Predictions of a model fitted to DFT for known or invented materials (not calculations):

Compound & Symmetry & System & Method & Remark & Result \\
\hline
Co2RuAl3 & C2/m & (110) surface & ML-r2SCAN & - & work function 4.57 eV \\
amorphous SiO$_{2}$/HfO$_{2}$ stack with an oxide layer whose cations are 75% yttrium and 25% germanium & - & - & ML-r2SCAN & a learned potential made the glass; this method failed a lab check; the HfO2 is largely crystalline & threshold shift -0.306 V \\
YZrCaIr & Cmmm & - & ML-r2SCAN & - & formation energy -0.46 eV per atom \\
aluminum(100)/1L-MoTe$_{2}$ & - & - & ML-r2SCAN+rVV10 & - & unrelaxed work of separation 0.41 J/m² \\
a-Ge$_{26}$La$_{17}$S$_{8}$Te$_{49}$ & - & - & ML-r2SCAN & a learned potential made the glass & static dielectric constant 25.7 \\
NaAsH$_{2}$ & C2/c & (010) surface plane & ML-r2SCAN+rVV10 & - & ionization potential 4.45 eV \\
C10H10S6N2O2U & P-1 & - & ML-HSE06 & - & predicted band gap 2.73 eV \\
Na$_{0.5}$Ag$_{0.5}$NbO$_{3}$/Sr$_{0.5}$Pb$_{0.5}$Sn$_{0.75}$Ge$_{0.25}$O$_{3}$ heterojunction grown on SrTiO$_{3}$(001) & - & - & an ML model of a dielectric-dependent hybrid+SOC & this method failed a lab check & hole barrier from the first layer into the second 0.04 eV \\
niobium(V) oxide (Nb$_{2}$O$_{5}$) & C2/c & (111) surface plane, from the bulk band edges & ML-r2SCAN & - & ionization potential 7.62 eV \\
BH$_{15}$C$_{22}$O$_{5}$F$_{4}$ & P2$_{1}$/c & - & ML-r2SCAN+rVV10 & - & mean electron effective mass 7.3 electron masses \\
Lu$_{4}$Fe$_{3}$CoSi$_{3}$B$_{13}$ & P4/mnc & Lu/B site exchange, charge: 0 & ML-r2SCAN & - & energy to exchange two nearby atoms 6.15 eV \\
Hf2TeAs4 & I-42d & (110) surface & ML-r2SCAN & - & surface energy 0.49 J/m² \\